Provenance: each value below was estimated by a machine-learned model emulating the named method, and none was calculated or measured. Some random noise has been added.

The value we adopt for the ML-estimated r2SCAN segregation energy (final minus initial energy as the dopant leaves the semiconductor interior for the best interface site) of an interface between YZn and Si(110) containing an interstitial Fe atom (remark: an idealized interface) is -2.38 eV.
At the ML-estimated r2SCAN level, the segregation energy per atom (most stable interface position minus a position inside the semiconductor) for C49-TiSi2 (C49) on Ge(111) with C on the Ge sublattice at the interface (remark: an idealized interface) is -0.7 eV.
We consider Pt(111) in contact with andalusite-type Al2SiO5(101) across an interface containing Ti at an areal density of 13.3 nm^-2 (remark: not checked against measurements), for which the ML-estimated r2SCAN relaxed work of separation is about 1.2 J/m2.
Evaluating the binding energy (separated minus paired, all defects neutral) for the first-neighbour pair formed by the Mo monovacancy and P on the S sublattice in monolayer MoS2 with ML-estimated HSE06 gives about 1.88 eV.
The value we adopt for the ML-estimated r2SCAN relaxed film-substrate work of separation of the Os(0001)/Co2Si-type Ni2Si(210) interface with 4.8 B atoms per square nanometre (remark: not checked against measurements) is 3.4 J/m².
The ML-estimated r2SCAN interfacial segregation energy (energy at the preferred interface site, taking the semiconductor interior as zero) for interstitial C located at the Si(110)/Pt3In boundary (remark: an idealized interface) is -1.6 eV.
For SiGe, ordered as zinc blende (the real alloy is random) containing the Ag-on-Si substitution and a single In atom replacing Ge as nearest neighbours, ML-estimated HSE06 gives the binding energy (drop in energy from two distant neutral defects to one neutral pair) as 0.6 eV.
The value we adopt for the ML-estimated HSE06 complex binding energy (sum of the two neutral formation energies minus that of the neutral pair) of substitutional As on the Ga site with an interstitial Li atom as its nearest neighbour in GaSb is about 0.22 eV.
What does ML-estimated r2SCAN give for the interfacial segregation energy of Sb at a site normally held by Si at the interface of AuAl2 on Si(001) (remark: an idealized interface)? -1.6 eV.
Our ML-estimated HSE06 estimate of the interstitial trapping energy for interstitial Li trapped by a single Zn4V defect in Ge (remark: all defects neutral) is 1.0 eV.
Checked the ML-estimated HSE06 neutral-pair binding energy for interstitial Li in the first coordination shell of the Bi-on-Ge substitution in Ge (Fd-3m) and got 0.30 eV.
For the binding energy (separated minus paired, all defects neutral) of one Cd atom in place of a host Ge atom in the first coordination shell of a single Au atom replacing Ge in SiGe, ML-estimated HSE06 yields about 0.5 eV.
System: the 1NN complex of substitutional Se with the Zr_i defect in germanium (remark: all defects neutral); functional: ML-estimated HSE06; defect-pair binding energy: about 1.58 eV.
With ML-estimated r2SCAN, the dopant segregation energy (best interface site relative to the semiconductor interior, negative if the interface is preferred) for a single Ag interstitial at the boundary between Si(111) and a film of Rh2Sn (relaxed from COD 1522864) (remark: an idealized interface) is -2.8 eV.
